Estimated by a model fitted to DFT

MgGeP$_{2}$(100) grown on CrN(100) by ML-r2SCAN+rVV10 → ideal work of separation (W$_{sep}$) 1 J/m²
Ta(110) grown on Mo$_{2}$C(010) by ML-r2SCAN+rVV10 → ideal work of separation (W$_{sep}$) 5.1 J/m²